Calculated results with some random noise added

At the approximate HSE06 hybrid DFT level, Sr on Hf's site next to interstitial Cu in monoclinic HfO2 (P21/c) shows a pair binding energy (energy cost of separating the pair) for (Sr_Hf–Cu_i)^0 from Sr_Hf^2- + Cu_i^2+ of 0.88 eV.